Neural-network predictions.

crystal & symmetry & case & functional & surface energy σ [J/m2] \\
\hline
Mn-Cr-Co compound MnCrCo$_{6}$ & P6$_{3}$/mmc & (11$\bar{2}$2)-oriented surface & ML-DFT (PBEsol) & 3.24 \\
Ti4Ga2C3 & P-3m1 & (0001) surface & ML-r2SCAN meta-GGA & 1.03 \\